Values estimated by a neural network.

ML-r²SCAN with HSE06's shift run on amorphous aluminum strontium barium oxynitride (Al₀.₆₉Sr₀.₂₄Ba₀.₀₇O₀.₅₃₈N₀.₅₃₈) (remark: a learned potential made the glass; this method failed a lab check) finished: predicted optical gap E_opt from Tauc extrapolation = 3.6 eV
ML-r²SCAN run on Fe–W–La metallic glass (52 at.% Fe, 27 at.% W and 21 at.% La) (remark: a learned potential made the glass) finished: density (d) = 9.8 g/cm³
ML-HSE06+SOC run on interface of GaAsP (P fraction 0.25) with gallium arsenide, pseudomorphic on Al₀.₅₆₂₅Ga₀.₄₃₇₅As(001) (remark: this method failed a lab check) finished: valence band offset ΔEv (positive if lower in GaAs) = -0.1 eV
ML-r²SCAN run on Li₄MnHF₅ [No. 2] finished: bulk modulus K = 54 GPa
ML-r²SCAN run on Sr6Hf5As4Pd10 [C2/m] finished: predicted energy gap = 0.0 eV
ML-r²SCAN, quasi-harmonic to first order run on Mn3Ga6Se11 [Fm-3m] finished: αV/3 at 300 K (r2SCAN) = 13 10⁻⁶/K
ML-r²SCAN run on NbVGeC [P63mc], (10-10) surface finished: work function φ = 4.0 eV
an ML model of a learned potential run on amorphous Sb56Al44 oxide finished: mass per unit volume = 4.0 g/cm³
ML-r²SCAN+rVV10 run on C2/m Ni3Sn4(100) on Fm-3m MgO(100), fit 2 (remark: this method failed a lab check) finished: work per unit area to separate the interface into two free surfaces = 1.0 J m⁻²
ML-r²SCAN+rVV10 with HSE06 band edges run on monolayer WSe2 on Ag(110) (remark: this method failed a lab check) finished: Schottky barrier Φn = 0.5 eV
ML-r²SCAN with HSE06's shift run on amorphous aluminum boron oxide (B/(Al+B) = 0.1) (remark: a learned potential made the glass; this method failed a lab check) finished: predicted optical gap E_opt from Tauc extrapolation = 5.7 eV
ML-r²SCAN run on PdV on amorphous HfSiO4 (remark: a learned potential made the glass; this method failed a lab check) finished: EWF = 4.5 eV
ML-r²SCAN with hybrid band edges run on a-Ti₀.₉Sn₀.₁O₁.₆/4H-SiC gate stack (remark: a learned potential made the glass; this method failed a lab check) finished: conduction band offset (barrier for electrons) = -0.5 eV
ML-r²SCAN run on Zr2In3 [Fdd2], In and Zr on each other's sites, charge: 0 finished: energy cost of swapping two nearby atoms = 2.0 eV
ML-r²SCAN and r²SCAN+rVV10 run on Cs₈YLu₃Sc₄S₁₆ [No. 5] finished: total (electronic + ionic) dielectric constant = 12
ML-r²SCAN+rVV10 run on a-Ti₀.₄₇Nb₀.₄₁Hf₀.₁₂Ox (remark: a learned potential made the glass) finished: E = 101 GPa